Surrogate-model predictions

wurtzite BeO, complex of a N_O substitution and Ta substituting for Be by estimated HSE06 (remark: shallow levels aren't counted) → energy of the -1/-2 transition below the conduction band bottom 1.24 eV
β-Ga2O3, interstitial Mn next to interstitial Mn by ML-predicted HSE06 (remark: shallow levels aren't counted) → ε(+1/0) above the valence band maximum 3.7 eV